These calculated values have been blurred a little, so none is exact

According to approximate DFT-HSE06, the complex formed by zirconium-site aluminum and zirconium-site aluminum in monoclinic ZrO2 (space group P21/c, no. 14) has an association energy for neutral defects (positive = bound) of 2.34 eV.
According to approximate DFT-HSE06, B on Al's site next to Si on Al's site in wurtzite AlN (space group P63mc) has an association energy for B_Al[0] + Si_Al[+] -> (B_Al-Si_Al)[+] (positive = bound) of -0.15 eV.
At the approximate DFT-r2SCAN level, S_i diffusion in monoclinic HfO2 (doubly positive) shows a migration barrier in the (1 0 0) plane of 2.24 eV.
At the approximate DFT-HSE06 level, the complex formed by zirconium-site aluminum and hafnium-site aluminum in ordered Hf0.5Zr0.5O2 (space group Pc, no. 7) (an ordered alloy) (remark: the host may rearrange around Al_Hf–Al_Zr(0)) shows an association energy for Al_Hf[0] + Al_Zr[0] -> (Al_Hf-Al_Zr)[0] (positive = bound) of 1.39 eV.
At the approximate DFT-HSE06 level, the complex formed by gallium-site boron and nitrogen-site arsenic in hexagonal GaN shows a (2+/+) CTL above the VBM of 0.35 eV.
At the approximate DFT-r2SCAN level, N migration by the interstitial mechanism in Al2O3 (space group C2/m) (θ-phase, charge -1) shows an energy barrier for migration along [0 1 0] of 1.01 eV.
According to approximate DFT-r2SCAN, Ti_i diffusion in ordered crystalline ZnGaInO4 (net charge +4) (remark: In r2SCAN a form with the displaced host atom further from the guest, or the host further rearranged, lies up to 0.9 eV below the lowest compact form) has an energy barrier for migration along [0 1 0] of 1.59 eV.
According to approximate DFT-HSE06, the complex formed by a native silicon interstitial and a substitutional gold dopant in c-Si has an association energy for Au_Si[−] + Si_i[0] -> (Au_Si-Si_i)[−] (positive = bound) of 2.59 eV.
At the approximate DFT-r2SCAN level, V_Si-mediated Se_Si diffusion in 4H-SiC (singly positive, unpaired electrons: 1) shows a migration barrier in the (0 0 1) plane of 6.01 eV.
At the approximate DFT-HSE06 level, the complex formed by oxygen-site nitrogen and yttrium-site calcium in C-type Y2O3 (remark: the host may rearrange around Ca_Y–N_O(+5); Ca_Y–N_O(+5) may not be converged) shows a (5+/3+) CTL above the VBM of 0.2 eV.
At the approximate DFT-HSE06 level, Mg on B's site next to N on B's site in h-BN (space group P63/mmc) shows a (0/−) CTL above the VBM of 3.56 eV.
At the approximate DFT-HSE06 level, the complex formed by oxygen-site nitrogen and silicon-site boron in α-quartz SiO2 shows an association energy for B_Si[0] + N_O[0] -> (B_Si-N_O)[0] (positive = bound) of 1.45 eV.
According to approximate DFT-HSE06, the complex formed by interstitial fluorine and indium-site gallium in bixbyite In2O3 (space group Ia-3, no. 206) (remark: Ga_In–F_i can rearrange into a lower defect; F_i can rearrange into a lower defect) has an association energy for Ga_In[0] + F_i[−] -> (Ga_In-F_i)[−] (positive = bound) of -0.31 eV.
At the approximate DFT-r2SCAN level, Ti_i diffusion in bulk 2H-MoS2 (doubly positive, unpaired electrons: 2) (remark: r2SCAN's barrier changed by -0.16 eV from the smaller supercell to the larger, so it may not be converged in the cell's size) shows a migration barrier in the (0 0 1) plane of 0.69 eV.